# Machine-learning estimates for known or invented materials (not first-principles results)

[ML-HSE] H16C17NO (Pm), vacant carbon site (remark: further charges may be stable): (+1/0) CTL above the VBM = 0.2 eV
[ML-r²SCAN on a learned potential's paths] Be2Sn2NP3 (C2), Va_Be migration, ion charge: 2, path: the easiest: migration energy = 2.2 eV
[ML-r²SCAN] Li3CoFeS4 (P1), (010) surface plane, from the bulk band edges: ionization energy = 5.2 eV
[ML-r²SCAN+rVV10] Ag2Zn(SCN)4 (C2/c), (010) surface plane: ionization energy = 6.3 eV
[ML-r²SCAN+rVV10] VTe2/WSe2 monolayer junction: unrelaxed work of separation W_sep = 0.3 J m⁻²
[ML-r²SCAN+rVV10] Ba7Zr7Sc16GePbS48 (P21) (remark: without LO-TO splitting): highest phonon wavenumber at q = 0 (without LO–TO splitting) = 404 cm⁻¹
[ML-r²SCAN+rVV10 with HSE06 band edges] Fm-3m Cu(111) on I41/amd TiO2(101), fit 2 (remark: this method failed a lab check): electron barrier height = 0.1 eV
[ML-r²SCAN+rVV10 with HSE06 band edges] Cr(111)/RbSmO2(10-14), fit 2 (remark: this method failed a lab check; 4f levels left out): electron barrier height = 0.9 eV
[ML-r²SCAN with HSE06 band edges] SrMgP3O2N5 (P21/c), La on Sr's site, in the growth that favours it most (remark: further charges may be stable): formation energy with the Fermi level at midgap = 0.4 eV
[ML-r²SCAN] Ti3B16O6N16 (P-3): isotopically pure average lattice thermal conductivity at room temperature (r2SCAN, BTE) = 39 W/mK
[ML-r²SCAN] Mn in W at 850 K: free energy of grain boundary segregation = -0.6 eV
[ML-HSE] glassy (La2O3)0.492(SiO2)0.413(Sc2O3)0.095 (remark: a learned potential made the glass): estimated bandgap energy with band tails included = 5.3 eV